Approximate values: calculated results with some random noise added.

Q: What is the approximate r2SCAN+rVV10 with HSE06 band edges electron barrier for Pm-3m Ba3SnO(110) on R3m BaTiO3(11-20) (remark: this method failed a lab check: a barrier's change between two metals on one substrate)? A: about 0.1 eV.
This section concerns AlGaN$_2$(0001) covered by V$_3$Ge (remark: this method failed its lab check), whose electron barrier in approximate r2SCAN with HSE06 band edges is about 1.46 eV.
The value we adopt for the approximate r2SCAN+rVV10 with HSE06 band edges electron barrier of a TiSe$_2$ contact to antimonene monolayer (remark: this method failed a lab check: a barrier's change between two contacts, against spectra) is about 1.77 eV.
Result for BaMoO$_3$(111) (Pm$\bar{3}$m) on CaSnO$_3$(0001) (R$\bar{3}$) (remark: this method failed a lab check: a barrier's change between two metals on one substrate), approximate r2SCAN+rVV10 with HSE06 band edges level, electron barrier: 0.01 eV.
Approximate r2SCAN with HSE06 band edges electron barrier for AlGaSb$_2$(110) covered by Os (remark: this method failed a lab check: a barrier's change between two contacts on one III–V crystal; this method failed a lab check: a barrier's change between two nitrides or other such compounds on Si or Ge): 0.43 eV.
Using approximate r2SCAN with HSE06 band edges, we find that the electron barrier for Hf on Si(001) is 0.43 eV.
For a system consisting of CrB(010) (Cmcm) on CdZnTe$_2$(100) (P$\bar{4}$m2) [zincblende (110)] (remark: this method failed a lab check: a barrier's change between two metals on one substrate), the approximate r2SCAN+rVV10 with HSE06 band edges electron barrier is about 0.53 eV.
Approximate r2SCAN+rVV10 with HSE06 band edges predicts the electron barrier for P-62m TaN(10-10) on P63/m Si3N4(10-10) (remark: this method failed a lab check: a barrier's change between two metals on one substrate) to be 2.6 eV.
Entry for AlGaSb$_2$(001) covered by Au$_3$Cu (remark: this method failed its lab check): approximate r2SCAN with HSE06 band edges electron barrier = about 1.09 eV.
With approximate r2SCAN+rVV10 with HSE06 band edges, the electron barrier for La(0001) (P6$_3$/mmc) on C(111) (Fd$\bar{3}$m) (remark: this method failed a lab check: a barrier's change between two metals on one substrate) is 4.31 eV.
Density functional theory with approximate r2SCAN with HSE06 band edges puts the electron barrier for Si(100) covered by Ru$_2$Si, with segregated Ti (remark: this method failed its lab check) at about 0.86 eV.
According to approximate r2SCAN+rVV10 with HSE06 band edges, the electron barrier for RuAl(100) (Pm$\bar{3}$m) on Si$_3$Ge(110) (P$\bar{4}$m2) [diamond structure (100)] (remark: this method failed a lab check: a barrier's change between two metals on one substrate) equals -0.2 eV.
Here the electron barrier for C2/m TaSb2(20-1) on Pbca ZnAs(001) (remark: this method failed a lab check: a barrier's change between two metals on one substrate) is given by approximate r2SCAN+rVV10 with HSE06 band edges as 1.19 eV.
According to approximate r2SCAN+rVV10 with HSE06 band edges, the electron barrier for TaN(10$\bar{1}$0) (P$\bar{6}$m2) on CoO(100) (Fm$\bar{3}$m) (remark: this method failed a lab check: a barrier's change between two metals on one substrate) equals 1.76 eV.
As for Ge(110) covered by LaRu$_2$ (remark: this method failed its lab check), the electron barrier with approximate r2SCAN with HSE06 band edges comes out at about 0.94 eV.
Within the approximate r2SCAN+rVV10 with HSE06 band edges approximation, the electron barrier for ZrMo$_2$(111) (Fd$\bar{3}$m) on Zr$_2$N$_2$S(0001) (P6$_3$/mmc) (remark: this method failed a lab check: a barrier's change between two metals on one substrate) takes the value about -0.10 eV.
[approximate r2SCAN+rVV10 with HSE06 band edges] The electron barrier for ScRh$_3$(110) (Pm$\bar{3}$m) on Sn$_2$S$_3$(101) (Pnma) (remark: this method failed a lab check: a barrier's change between two metals on one substrate) is 0.55 eV.
This section concerns Y3Au2 on BeTe(001) (remark: this method failed its lab check), whose electron barrier in approximate r2SCAN with HSE06 band edges is about 0.84 eV.
